compound	symmetry	functional	result
Zn₆AgIn₂	P6̄2m	ML-r2SCAN	Drude plasma energy ħΩ_p 7.14 eV
Ti2BS	P21/c	ML-r2SCAN	Drude plasma energy ħΩ_p 2.87 eV
Te3As2S3	Ia-3d	ML-r2SCAN+rVV10, from the Fermi surface	mean free-carrier plasma frequency ωpl 3.24 eV
As₃O₃S	R3̄	ML-r2SCAN, from the Fermi surface	mean free-carrier plasma frequency ωpl 1.67 eV
Pd₁₆S₂₁O₃	I4/mmm	ML-r2SCAN	Drude plasma energy ħΩ_p 1.59 eV
Sc₃Si₆W₆C₂N	P4̄m2	ML-r2SCAN	Drude plasma energy ħΩ_p 2.89 eV
Sr₂Pt₂Ga	C2/c	ML-r2SCAN	Drude plasma energy ħΩ_p 2.53 eV
Sr₁₀PdRuPt₆Au₄	Cm	ML-r2SCAN	Drude plasma energy ħΩ_p 2.16 eV
Ni₇PtGe₈	P1̄	ML-r2SCAN	Drude plasma energy ħΩ_p 4.13 eV
Sr₄Ti₄Cu₂Bi₅Au₂	P4/mmm	ML-r2SCAN, from the Fermi surface	mean free-carrier plasma frequency ωpl 2.09 eV
Fe₂Rh₅Ir₅	P1̄	ML-r2SCAN	Drude plasma energy ħΩ_p 3.28 eV
Y₃ZrMnNb₂W₆	Imm2	ML-r2SCAN, from the Fermi surface	mean free-carrier plasma frequency ωpl 2.95 eV
CaZr₄Hg₈	R3̄m	ML-r2SCAN+rVV10	Drude plasma energy ħΩ_p 2.98 eV
VNi₂Pd₆	P3m1	ML-r2SCAN	Drude plasma energy ħΩ_p 3.65 eV
Sc₃GeN	Cmcm	ML-r2SCAN	Drude plasma energy ħΩ_p 3.28 eV
Zr₂Ni₁₂P₇	P6̄	ML-r2SCAN	Drude plasma energy ħΩ_p 1.73 eV
Mg₈SrAg₂	C2/m	ML-r2SCAN	Drude plasma energy ħΩ_p 5.17 eV
Zr₆B₂Al	Immm	ML-r2SCAN	Drude plasma energy ħΩ_p 2.13 eV
Er4GeTe3	Cmmm	ML-r2SCAN+rVV10	Drude plasma energy ħΩ_p 3.78 eV
La₂Zn₁₇	R3̄m	ML-r2SCAN	intraband plasma energy at the r2SCAN level 4.01 eV
Th₄MnIn₈Rh	P3m1	ML-r2SCAN	Drude plasma energy ħΩ_p 2.06 eV
Hf₂NbSi₆	P6/mmm	ML-r2SCAN	Drude plasma energy ħΩ_p 4.54 eV
MgCuZn	Imma	ML-r2SCAN	Drude plasma energy ħΩ_p 6.51 eV
SmIn₄Ga₃CoAu₅	P3̄m1	ML-r2SCAN	Drude plasma energy ħΩ_p 4.57 eV
LiCaAl₂Ag₃Rh	P6₃/mmc	ML-r2SCAN	Drude plasma energy ħΩ_p 5.30 eV
Mg₂Cu₄SbAs₃	P4/nmm	ML-r2SCAN	Drude plasma energy ħΩ_p 4.57 eV
SrSc₉Co₈PdRh₇	Imm2	ML-r2SCAN	Drude plasma energy ħΩ_p 2.52 eV
BaCu2Ag	Pmmn	ML-r2SCAN	Drude plasma energy ħΩ_p 4.26 eV
Ru₃Au₅	P4/mmm	ML-r2SCAN	Drude plasma energy ħΩ_p 5.12 eV
Sr₄BeZnAs₂	Fmm2	ML-r2SCAN+rVV10	Drude plasma energy ħΩ_p 1.72 eV
Ra₄Ca₂Ga₉	I4̄m2	ML-r2SCAN	Drude plasma energy ħΩ_p 2.01 eV
SrNi₃Pd₂	P6/mmm	ML-r2SCAN	Drude plasma energy ħΩ_p 4.10 eV